# Values estimated by a neural network (not calculations)

Calculations on AuOI [R3̄, #148] with ML-r2SCAN (remark: without LO-TO splitting) yield a highest Γ-point phonon frequency of 558 cm⁻¹. Calculations on AgBiCaS₃ [P2₁/m, #11] with ML-r2SCAN (remark: without LO-TO splitting) yield a highest Γ-point phonon frequency of 271 cm⁻¹. Calculations on TaSbO₅ [C2/c, #15] with ML-r2SCAN (remark: without LO-TO splitting) yield a highest Γ-point phonon frequency of 937 cm⁻¹. Calculations on AlFeCrW [F4̄3m, #216] with ML-r2SCAN (remark: without LO-TO splitting) yield a highest Γ-point phonon frequency of 359 cm⁻¹. Calculations on Ti₃MgN₄ [I4/mmm, #139] with ML-r2SCAN (remark: without LO-TO splitting) yield a highest Γ-point phonon frequency of 632 cm⁻¹. With ML-r²SCAN+rVV10, we obtain for MgGd₂GeO₆ [P2₁/c, #14] (remark: without LO-TO splitting) a highest Γ-point phonon frequency of 690 cm⁻¹. With ML-r²SCAN+U, we obtain for Ba₂NiB₂O₆ [C2/m, #12] (remark: without LO-TO splitting) a highest Γ-point phonon frequency of 1251 cm⁻¹. With ML-HSE06, we obtain for AlY₃S₆ [Pnnm, #58] (remark: without LO-TO splitting) a highest Γ-point phonon frequency of 462 cm⁻¹. With ML-r2SCAN, we obtain for CaAsP₂ [P1̄, #2] (remark: without LO-TO splitting) a highest Γ-point phonon frequency of 448 cm⁻¹. With ML-r²SCAN0, we obtain for BiSc₄Hf₂SbO₁₄ [Cmcm, #63] (remark: without LO-TO splitting) a highest Γ-point phonon frequency of 807 cm⁻¹. With ML-r²SCAN+U, we obtain for VTiRa₄O₈ [I4/mmm, #139] (remark: without LO-TO splitting) a highest Γ-point phonon frequency of 642 cm⁻¹. Calculations on Sc₂TeS₂ [Fdd2, #43] with ML-HSEsol (remark: without LO-TO splitting) yield a highest Γ-point phonon frequency of 348 cm⁻¹. Calculations on ZnTlKSb₆F₂₇ [P3, #143] with ML-r2SCAN (remark: without LO-TO splitting) yield a highest Γ-point phonon frequency of 623 cm⁻¹. Calculations on Ti₂CeO₆ [Pbcn, #60] with ML-HSE06 (remark: without LO-TO splitting) yield a highest Γ-point phonon frequency of 816 cm⁻¹. Calculations on Cs2Rb3LiV2O8 [P1] with ML-PBE0 (remark: without LO-TO splitting) yield a highest Γ-point phonon frequency of 911 cm⁻¹. With ML-r²SCAN+rVV10, we obtain for MoHg₆Cr₂O₁₂ [C2/c, #15] (remark: without LO-TO splitting) a highest Γ-point phonon frequency of 855 cm⁻¹. With ML-r2SCAN, we obtain for Fe₁₂U₂P₇ [P6̄, #174] (remark: without LO-TO splitting) a highest Γ-point phonon frequency of 438 cm⁻¹. Calculations on Lu₂GeO₅ [Cmcm, #63] with ML-r2SCAN (remark: without LO-TO splitting) yield a highest Γ-point phonon frequency of 781 cm⁻¹. Calculations on Ta₂YLa₂LiO₈F₄ [P1̄, #2] with ML-r2SCAN (remark: without LO-TO splitting) yield a highest Γ-point phonon frequency of 841 cm⁻¹. With ML-r2SCAN, we obtain for Ni₃Rb₂O₄ [Fddd, #70] (remark: without LO-TO splitting) a highest Γ-point phonon frequency of 631 cm⁻¹. With ML-r2SCAN, we obtain for Sn₄Ni₃MgTe₄O₂₄ [P2₁/c, #14] (remark: without LO-TO splitting) a highest Γ-point phonon frequency of 802 cm⁻¹. Calculations on ordered Mg₀.₅Zn₀.₅Te [Pmn2₁, #31] with ML-r²SCAN+rVV10 (remark: without LO-TO splitting) yield a highest Γ-point phonon frequency of 275 cm⁻¹. Calculations on PNbO5 [Cc] with ML-r²SCANh (remark: without LO-TO splitting) yield a highest Γ-point phonon frequency of 1198 cm⁻¹. Calculations on Ir₂SrGe₂ [I4/mmm, #139] with ML-r2SCAN (remark: without LO-TO splitting) yield a highest Γ-point phonon frequency of 246 cm⁻¹.